ML-r²SCAN gives Li2BeSnS4 (space group P1) a largest longitudinal open-circuit electric field per unit uniaxial stress of 62 mV m/N.
ML-r²SCAN gives LaSc3N4 (space group P2/c) an energy separation between the two lowest conduction bands of 0.34 eV.
ML-r2SCAN + spin-orbit coupling predicts that GaVO4 (space group P2/c) has a conduction band spin splitting parameter αc of 0.0000 eV Å.
ML-r²SCAN predicts that NbVMnFe (space group P4mm) has an unscreened plasma energy of the conduction electrons of 4.63 eV.
ML-r²SCAN gives La5RuSi2 (space group Pbam) a stiffness coefficient c66 of 26.4 GPa.
ML-r²SCAN predicts that HfMoIr6 (space group P4/mmm) has a reflectance at a wavelength of 650 nm of 62.6 %.
ML-r²SCAN gives MoPtPd (space group Imm2) an interband part of Im ε(ω) at a photon energy of 5 eV of 7.98.
ML-r²SCAN gives MgNiV2 (space group Cmcm) an interband part of Im ε(ω) at a photon energy of 1 eV of 36.9.
ML-r²SCAN predicts that MgRhGa (space group P-62m) has an interband part of Im ε(ω) at a photon energy of 5 eV of 6.36.
ML-r²SCAN predicts that Sc4P3Bi (space group P63/mmc) has a stiffness coefficient c44 of 60.6 GPa.
ML-r²SCAN predicts that YPt2SnBi (space group P4/nmm) has an interband part of Im ε(ω) at a photon energy of 3 eV of 12.7.
ML-r²SCAN gives La2NiPt3Sb4 (space group P-4m2) an electronic density of states N(EF) with SO coupling of 0.347 per eV per atom.
ML-r²SCAN predicts that CaCo4Cu3As3 (space group P42/mnm) has a N(EF) of 0.421 per eV per atom.
ML-r2SCAN+rVV10 predicts that In3Ag6Sb10Te17 (space group C2/m) has a position of the reflectivity dip of 550 nm.
ML-r²SCAN predicts that ScNbMnAl3 (space group P63mc) has a magnetisation μ0M of 0.003 T.
ML-r²SCAN gives PrPtGa (space group Pnma) a P-wave velocity VP of 3.67 km s⁻¹.